Predictions of a model fitted to DFT for materials that may not exist

When triclinic C₈H₁₈I₂N₆S₄Pt (space group P1̄, no. 2) is calculated with ML-r2SCAN+rVV10, the hole mass is 6.6 m_e.
When TiO₂ (112) (I4₁/amd) covered by cubic SrF₂ (110) is calculated with ML-r2SCAN+rVV10 with HSE06 band edges, the valence offset (film less substrate) is -1.48 eV.